Estimated by a model fitted to DFT

Task: estimate the ML-estimated HSE06 result for the Ba_Hf-Na_Hf pair in monoclinic HfO2.
Answer: binding energy of the pair in charge state -1 1.96 eV